# Machine-learning estimates for real and hypothetical materials

We ran ML-r²SCAN on ZnRu3P2 (space group Pmc21) and found that its plasma frequency is 2.45 eV.